Surrogate-model predictions

Q: What does surrogate DFT-HSE06 give for phosphorus substituting for hafnium adjacent to silicon substituting for hafnium in ferroelectric orthorhombic hafnium(IV) oxide?
A: The binding energy for (P_Hf–Si_Hf)′ from P_Hf′ + Si_Hf× (isolated defects minus complex) is 0.94 eV.

Q: What does surrogate DFT-HSE06 give for titanium substituting for indium adjacent to the chlorine interstitial in bixbyite diindium trioxide?
A: The binding energy for Fermi level at the host's own trapped hole's level (isolated defects minus complex) is -0.06 eV.

Task: estimate the ML-estimated DFT-HSE06 result for Ta on Sn's site next to Ti on Sn's site in rutile SnO2 [P42/mnm].
Answer: binding energy for p-type limit, E_F = E_v (isolated defects minus complex) -0.11 eV

Q: What does ML-estimated DFT-HSE06 give for a substitutional germanium impurity adjacent to a substitutional platinum impurity in diamond cubic elemental silicon?
A: The binding energy for (Ge_Si–Pt_Si)′ from Ge_Si× + Pt_Si′ (isolated defects minus complex) is 0.01 eV.

Task: estimate the ML-estimated DFT-HSE06 result for titanium substituting for molybdenum adjacent to the fluorine interstitial in molybdenite (moly disulfide) [P63/mmc, no. 194].
Answer: binding energy for neutral pair from neutral constituents (isolated defects minus complex) 0.4 eV

Q: What does ML-DFT-HSE06 give for tin substituting for silicon adjacent to tellurium substituting for nitrogen in beta-trisilicon tetranitride?
A: The binding energy for (Sn_Si–Te_N)•• from Sn_Si× + Te_N•• (isolated defects minus complex) is 0.29 eV.

Q: What does ML-estimated DFT-HSE06 give for Ge on Ga's site next to interstitial Mn in wurtzite GaN [P63mc]?
A: The binding energy for (Ge_Ga–Mn_i)•••• from Ge_Ga• + Mn_i••• (isolated defects minus complex) is -1.64 eV.

Q: What does surrogate DFT-HSE06 give for gallium substituting for hafnium adjacent to an oxygen interstitial in monoclinic hafnium zirconate [Pc, no. 7] (ordered alloy structure)?
A: The binding energy for (Ga_Hf–O_i)• from Ga_Hf′ + O_i•• (isolated defects minus complex) is 1.15 eV.

Task: estimate the ML-DFT-HSE06 result for yttrium substituting for indium adjacent to an indium-site vacancy in cubic indium monophosphide [F-43m, no. 216].
Answer: binding energy for (Y_In–V_In)′ from Y_In× + V_In′ (isolated defects minus complex) 0.25 eV

Task: estimate the estimated DFT-HSE06 result for Cd on Si's site next to interstitial F in α-quartz SiO2 [P3221].
Answer: binding energy for (Cd_Si–F_i)• from Cd_Si× + F_i• (isolated defects minus complex) 1.23 eV

Q: What does surrogate DFT-HSE06 give for iron substituting for aluminum adjacent to selenium substituting for nitrogen in wurtzite aluminium nitride [P63mc, no. 186]?
A: The binding energy for neutral pair from neutral constituents (isolated defects minus complex) is 3.15 eV.

Q: What does estimated DFT-HSE06 give for nitrogen substituting for silicon adjacent to antimony substituting for carbon in beta-carborundum?
A: The binding energy for (N_Si–Sb_C)• from N_Si× + Sb_C• (isolated defects minus complex) is 1.47 eV.

Task: estimate the ML-predicted DFT-HSE06 result for Ag on B's site next to Ta on B's site in h-BN [P63/mmc].
Answer: binding energy for (Ag_B–Ta_B)•• from Ag_B× + Ta_B•• (isolated defects minus complex) 1.42 eV

Q: What does estimated DFT-HSE06 give for boron substituting for aluminum adjacent to zinc substituting for aluminum in alpha-aluminum(III) oxide [R-3c, no. 167]?
A: The binding energy for (B_Al–Zn_Al)′′′ from B_Al′′ + Zn_Al′ (isolated defects minus complex) is -0.38 eV.

Task: estimate the ML-DFT-HSE06 result for sodium substituting for zinc adjacent to a zinc-site vacancy in monoclinic indium gallium zinc oxide [P2/m, no. 10] (ordered alloy structure).
Answer: binding energy for neutral pair from neutral constituents (isolated defects minus complex) 1.78 eV

Q: What does ML-DFT-HSE06 give for calcium substituting for titanium adjacent to magnesium substituting for titanium in rutile (titanium(IV) oxide)?
A: The binding energy for neutral pair from neutral constituents (isolated defects minus complex) is 0.61 eV.

Task: estimate the surrogate DFT-HSE06 result for C on La's site next to Se on O's site in hexagonal La2O3 [P-3m1].
Answer: binding energy for neutral pair from neutral constituents (isolated defects minus complex) 1.86 eV

Q: What does estimated DFT-HSE06 give for lutetium substituting for gallium adjacent to antimony substituting for gallium in CuAu-I ordered GaInAs2 [P-4m2, no. 115] (ordered alloy structure)?
A: The binding energy for (Lu_Ga–Sb_Ga)•• from Lu_Ga× + Sb_Ga•• (isolated defects minus complex) is -0.04 eV.

Q: What does ML-predicted DFT-HSE06 give for gallium substituting for titanium adjacent to nitrogen substituting for oxygen in tetragonal strontium titanium trioxide?
A: The binding energy for (Ga_Ti–N_O)• from Ga_Ti′ + N_O•• (isolated defects minus complex) is 0.39 eV.

Task: estimate the estimated DFT-HSE06 result for lanthanum substituting for zinc adjacent to the hydrogen interstitial in wurtzite zinc monoxide [P63mc, no. 186].
Answer: binding energy for neutral pair from neutral constituents (isolated defects minus complex) -0.22 eV

Q: What does ML-DFT-HSE06 give for Ca on Ga's site next to In on Ga's site in zinc-blende GaAs [F-43m]?
A: The binding energy for (Ca_Ga–In_Ga)′ from Ca_Ga′ + In_Ga× (isolated defects minus complex) is -0.05 eV.

Q: What does ML-estimated DFT-HSE06 give for W on Al's site next to W on Al's site in rhombohedral LaAlO3 [R-3c]?
A: The binding energy for n-type limit, E_F = E_c (isolated defects minus complex) is 0.77 eV.

Q: What does ML-estimated DFT-HSE06 give for germanium substituting for gallium adjacent to molybdenum substituting for gallium in zinc blende gallium monophosphide?
A: The binding energy for neutral pair from neutral constituents (isolated defects minus complex) is 0.88 eV.

Q: What does estimated DFT-HSE06 give for In on Cd's site next to Sn on Cd's site in zinc-blende CdTe [F-43m]?
A: The binding energy for (In_Cd–Sn_Cd)••• from In_Cd• + Sn_Cd•• (isolated defects minus complex) is -0.47 eV.